Machine-learning estimates, not calculations

| compound | theory | remark | work of separation [J/m²] |
|---|---|---|---|
| K₂Pt(111) [Fm-3m] grown on SrSb₂O₆(11-20) [P-31m] | surrogate r2SCAN+rVV10 | - | 1.1 |
| RuO₂(110) [P4₂/mnm] grown on Al(100) [Fm-3m] | surrogate r2SCAN+rVV10 | - | 3.42 |
| Ac(100) [Fm-3m] grown on Al(100) [Fm-3m] | surrogate r2SCAN+rVV10 | - | 2.07 |
| Ti₂AlC(0001) [P6₃/mmc] grown on NaCl(100) [Fm-3m] | surrogate r2SCAN+rVV10 | this method failed a lab check: work of separation | 0.6 |